Machine-learning estimates, not calculations

Task: estimate the surrogate r2SCAN+rVV10 result for an orthorhombic Cu$_3$Ge(100)/hexagonal AcCl$_3$(10$\bar{1}$0) stack (remark: this method failed a lab check: work of separation).
Answer: work of separation W$_{sep}$ 0.33 J m⁻²

Task: estimate the surrogate r2SCAN+rVV10 result for a trigonal CaCd$_2$As$_2$(0001)/trigonal AgScSe$_2$(10$\bar{1}$0) stack.
Answer: work of separation W$_{sep}$ 0.53 J m⁻²

Q: What does surrogate r2SCAN+rVV10 give for Sn(100) on MoSi2(101) (molybdenum disilicide structure) (remark: this method has passed no lab check, and failed one on pairs that react)?
A: The work of separation W$_{sep}$ is 1.67 J m⁻².

Q: What does surrogate r2SCAN+rVV10 give for a cubic LiTl(111)/rhombohedral ZnSnF$_6$(01$\bar{1}$2) stack (remark: this method failed a lab check: work of separation)?
A: The work of separation W$_{sep}$ is 1.13 J m⁻².

Q: What does surrogate r2SCAN+rVV10 give for a cubic Pt(110)/hexagonal Ti(10$\bar{1}$0) stack?
A: The work of separation W$_{sep}$ is 6.75 J m⁻².

Q: What does surrogate r2SCAN+rVV10 give for a hexagonal Nb$_3$Te$_4$(10$\bar{1}$0)/rhombohedral RbNdSe$_2$(0001) stack (remark: this method failed a lab check: work of separation)?
A: The work of separation W$_{sep}$ is 0.34 J m⁻².

Q: What does surrogate r2SCAN+rVV10 give for a tetragonal NbP(001)/hexagonal RhTe(10$\bar{1}$0) stack?
A: The work of separation W$_{sep}$ is 2.67 J m⁻².

Task: estimate the surrogate r2SCAN+rVV10 result for a cubic NdHg(111)/cubic Al(100) stack.
Answer: work of separation W$_{sep}$ 1.91 J m⁻²